Estimated by a model fitted to DFT

Q: What does surrogate hybrid DFT (HSE06) give for a fluorine substitutional on sulfur adjacent to a silicon substitutional on tungsten in 2H-tungsten(IV) sulfide (space group P63/mmc)?
A: The binding energy for F_S[0] + Si_W[-1] ⇌ (F_S-Si_W)[-1] (isolated defects minus complex) is 1.67 eV.

Q: What does estimated hybrid DFT (HSE06) give for Cl on C's site next to a vacancy of C in 3C-SiC (space group F-43m) (remark: shallow levels aren't counted)?
A: The (0/+1) level relative to the valence band maximum is 2.21 eV.